Estimated by a model fitted to DFT

Task: estimate the ML-predicted r²SCAN+rVV10 result for tantalum arsenide (103) on top of RbHoSe$_{2}$(10$\bar{1}$4) (remark: this method failed a lab check: work of separation).
Answer: work of separation 0.45 J/m²

Task: estimate the ML-predicted r²SCAN+rVV10 result for Pnma LaInO3(100) on P-4m2 AlGaAs2(112) [zincblende (110)].
Answer: work of separation 1.61 J/m²

Task: estimate the ML-predicted r²SCAN+rVV10 result for NbAu$_{2}$(10$\bar{1}$0) on top of LaCuO$_{3}$(11$\bar{2}$0).
Answer: work of separation 4.82 J/m²

Task: estimate the ML-predicted r²SCAN+rVV10 result for erbium(10$\bar{1}$0) on top of Ta$_{4}$N$_{5}$(100).
Answer: work of separation 3.77 J/m²

Task: estimate the ML-predicted r²SCAN+rVV10 result for Ba$_{2}$NF(10$\bar{1}$4) on top of strontium titanate (100).
Answer: work of separation 2.97 J/m²

Q: What does ML-predicted r²SCAN+rVV10 give for discandium carbide (0001) on top of aluminum diboride (0001)?
A: The work of separation is 4.25 J/m².

Task: estimate the ML-predicted r²SCAN+rVV10 result for TiAl(101) on Na2O(110) (antifluorite structure) (remark: this method failed a lab check: a work of adhesion's change between two substrates).
Answer: work of separation 1.38 J/m²

Task: estimate the ML-predicted r²SCAN+rVV10 result for K$_{2}$PtS$_{2}$(001) on top of Ag$_{2}$BaSnS$_{4}$(001).
Answer: work of separation 0.54 J/m²

Q: What does ML-predicted r²SCAN+rVV10 give for lanthanum tristannide (100) on top of CaIn$_{2}$P$_{2}$(0001) (remark: this method failed a lab check: work of separation)?
A: The work of separation is 1.72 J/m².

Q: What does ML-predicted r²SCAN+rVV10 give for lanthanum tristannide (110) on top of AlInAs$_{2}$(112) [zincblende (110)] (remark: this method failed a lab check: work of separation)?
A: The work of separation is 1.01 J/m².

Task: estimate the ML-predicted r²SCAN+rVV10 result for P-3m1 Ti2O(10-10) on Pm-3m AuZn(110).
Answer: work of separation 3.71 J/m²

Task: estimate the ML-predicted r²SCAN+rVV10 result for MnGa(001) on top of hexagonal molybdenum disulfide (0001) (remark: this method failed a lab check: work of separation).
Answer: work of separation 1.51 J/m²